Estimated by a model fitted to DFT

Within estimated HSE06, a complex of magnesium at a silicon site and antimony in place of one silicon atom in hafnon (HfSiO4) (remark: shallow levels aren't counted) is found to have a transition level above valence band (0/-1) of 1.32 eV.

Within ML-estimated HSE06, the Ga_i-O_i pair in β-Ga2O3 is found to have a neutral-state association energy of 4.15 eV.

La on the Al sublattice adjacent to a single Si atom replacing Al in theta-Al2O3 was studied in estimated HSE06 (remark: shallow levels aren't counted), where its (+1/-1) level measured from the valence band maximum equals 5.99 eV.

Within ML-estimated HSE06, a cerium atom occupying an oxygen site paired with substitutional titanium on the cerium sublattice in fluorite CeO2 (remark: shallow levels aren't counted) is found to have a +3/+1 ionization level above the VBM of 2.76 eV.